ML-r2SCAN+rVV10 predicts that P63/mmc NiSb(10-10) on Cmcm CaTi2O4(001) (remark: this method failed a lab check) has an interface separation energy of 1.31 J/m^2. ML-r2SCAN gives Cd2SnO4 (P-3m1) a hole effective mass of 2.71 m_0. ML-r2SCAN predicts that the Co-Zn compound Co$_{14}$Zn (P4$_{2}$/mnm) has a ΔH$_{f}$ of 0.04 eV/atom. ML-r2SCAN+rVV10 with HSE06 band edges predicts that a film of RuAl (110) on antifluorite-type Li$_{2}$O (111) has a Schottky barrier height for electrons of 4.70 eV. ML-r2SCAN+rVV10 predicts that amorphous Ta$_{2}$O$_{5}$-HfO$_{2}$ (36.1 mol% Ta$_{2}$O$_{5}$, balance HfO$_{2}$) (remark: a learned potential made the glass) has an E$_{form}$ of -3.34 eV/atom. ML-r2SCAN gives the (010) surface of MgZr12ZnO2 (P2/c) a work function of 3.49 eV. ML-r2SCAN+rVV10 gives B$_{5}$Sb$_{3}$Te$_{3}$ (P2$_{1}$/c) a rigidity modulus of 30.5 GPa. ML-r2SCAN with HSE06 band edges predicts that Li$_{\mathrm{Cd}}$ in magnesium cadmium sulfide (Mg$_{5}$CdS$_{6}$) (C2/m) (in the growth that favours it most) (remark: further charges may be stable) has a ΔH$_{f}$ (E$_{F}$ = E$_{VBM}$ + E$_{g}$/2) of -0.66 eV. ML-HSE06 gives the (102) surface of Na3CuPb2O4 (I4/mmm) (from the bulk band edges) an ionization potential (IP) of 4.08 eV. ML-r2SCAN+rVV10 gives Zr5S8 (P41212) a plasma frequency of 2.20 eV. ML-r2SCAN gives a neutral O vacancy in Sr2MgUO6 (C2/m) (O-rich) an energy of formation of 4.76 eV. ML-r2SCAN predicts that a dilute Ru impurity in tin (Fd$\bar{3}$m) has a solution energy referenced to the solute's elemental chemical potential of 2.07 eV. ML-HSE06 predicts that H$_{\mathrm{i}}$ in tricalcium tungstate (R$\bar{3}$) (remark: further charges may be stable) has a (0/+) charge transition level above the VBM of 3.79 eV. ML-r2SCAN predicts that a dilute Al solute in Ti (P6/mmm) has a solution energy referenced to the solute's elemental chemical potential of -0.91 eV. ML-r2SCAN+rVV10 gives amorphous La$_{2}$O$_{3}$-Al$_{2}$O$_{3}$-Ta$_{2}$O$_{5}$ (29 mol% Al$_{2}$O$_{3}$ and 24 mol% Ta$_{2}$O$_{5}$, balance La$_{2}$O$_{3}$) (remark: a learned potential made the glass) a Young modulus of 93 GPa. ML-r2SCAN+rVV10 with HSE06 band edges gives P-6m2 MoP(10-10) on R-3c Al2O3(0001) (remark: this method failed a lab check) a Schottky barrier height for electrons of 5.58 eV.